Task: estimate the ML-r2SCAN+rVV10 result for La2Si2O7 (011) grown on CuGaSe2 (110) (remark: this method failed a lab check).
Answer: work of separation (WoS) 0.77 J/m^2

Q: What does an ML model of a dielectric-dependent hybrid + spin-orbit coupling give for a Ba0.5Sr0.5ZrO3/Ba0.5Pb0.5ZrO3 heterostructure (substrate: SrHfO3(001)) (remark: this method failed a lab check)?
A: The barrier height for electrons going from Ba0.5Sr0.5ZrO3 to Ba0.5Pb0.5ZrO3 is -0.41 eV.

Q: What does ML-r2SCAN with HSE06's shift give for melt-quenched amorphous Se0.48Si0.32Sb0.2 (remark: a learned potential made the glass; this method failed a lab check)?
A: The predicted Tauc gap is 1.36 eV.

Q: What does ML-r2SCAN+rVV10 give for the (102) face of CoSe3 in P2_1/m?
A: The γ_surf is 0.38 J/m^2.

Task: estimate the ML-r2SCAN+rVV10 result for Al2Br8FrNa in P2_1/c.
Answer: m_h* 7.6 m_0

Q: What does ML-r2SCAN+rVV10 with HSE06 band edges give for Cu(111) on YPO4(100) (zircon structure)?
A: The n-SBH is 3.64 eV.

Q: What does ML-r2SCAN+rVV10 with HSE06 band edges give for the W2C (101)/PdSe (100) contact (remark: this method failed a lab check)?
A: The n-SBH is 0.18 eV.

Task: estimate the ML model of a dielectric-dependent hybrid + spin-orbit coupling result for a β-Al1.5In0.25Ga0.25O3/β-AlGaO3 heterostructure (substrate: β-In0.25Ga1.75O3(001)) (remark: this method failed a lab check).
Answer: barrier height for electrons going from β-Al1.5In0.25Ga0.25O3 to β-AlGaO3 -0.02 eV

Task: estimate the ML-r2SCAN+rVV10 result for melt-quenched amorphous S0.42Se0.33Zn0.15Sb0.1 (remark: a learned potential made the glass).
Answer: formation energy per atom (E_form) -0.18 eV atom⁻¹

Q: What does ML-r2SCAN+U give for Ta5O12 in C2?
A: The m_h* is 5.3 m_0.

Q: What does ML-DFT (r2SCAN) give for Sc5InAl4 in Pmmm?
A: The bulk modulus is 78 GPa.

Task: estimate the ML-r2SCAN+rVV10 with HSE06 band edges result for the Ta2Ni (110)/SnO2 (100) contact, fit 3 (remark: this method failed a lab check).
Answer: n-SBH -0.59 eV

Task: estimate the ML-r2SCAN+rVV10 with HSE06 band edges result for the Cr2AlC (0001)/FeGa3 (111) contact (remark: this method failed a lab check).
Answer: n-SBH 0.29 eV

Q: What does ML-hybrid DFT (HSE06) give for NaCoO2 in P3121?
A: The E_form is -1.38 eV atom⁻¹.

Q: What does ML-DFT (r2SCAN) give for Pd5VW6 in Immm?
A: The E_form is 0.01 eV atom⁻¹.

Task: estimate the ML-DFT (r2SCAN) result for HfH2/Si (111), with H segregated at the interface.
Answer: energy per unit interface area 0.81 J/m^2

Q: What does ML-HSE06 + spin-orbit coupling give for a GaSb/In0.1875Al0.3125Ga0.5Sb heterostructure (substrate: GaSb(110)) (remark: this method failed a lab check)?
A: The barrier height for holes going from GaSb to In0.1875Al0.3125Ga0.5Sb is 0.05 eV.

Q: What does ML-DFT (r2SCAN) give for O and Tl on each other's sites in Tl3NbO4 in P63 (charge: 0)?
A: The antisite pair formation energy (nearby sites) is 3.00 eV.

Task: estimate the ML-DFT (r2SCAN) result for HfMo2Ta in R-3m.
Answer: electrical resistivity at 300 K 15.2 μΩ·cm

Q: What does ML-r2SCAN+rVV10 give for RbSmS2 in R-3m (remark: without LO-TO splitting)?
A: The highest optical phonon frequency at Γ is 268 cm^-1.

Task: estimate the ML-DFT (r2SCAN) result for amorphous SiO2/HfO2 with an oxide layer of 75% Po and 25% Y (remark: a learned potential made the glass; this method failed a lab check; the HfO2 is largely crystalline).
Answer: V_t shift -0.780 V

Task: estimate the ML-DFT (r2SCAN) result for InZn8 in I4/mmm.
Answer: unscreened plasma frequency 9.59 eV

Q: What does ML-r2SCAN with HSE06's shift give for melt-quenched amorphous magnesium hafnium oxynitride (Mg0.8Hf0.2O0.613N0.392) (remark: a learned potential made the glass; this method failed a lab check)?
A: The predicted Tauc gap is 3.33 eV.

Q: What does an ML model of a dielectric-dependent hybrid + spin-orbit coupling give for a SrZrO3/SrZr0.25Ti0.75O3 heterostructure (substrate: Ba0.5Sr0.5Sn0.25Ge0.75O3(001)) (remark: this method failed a lab check)?
A: The barrier height for electrons going from SrZrO3 to SrZr0.25Ti0.75O3 is -1.68 eV.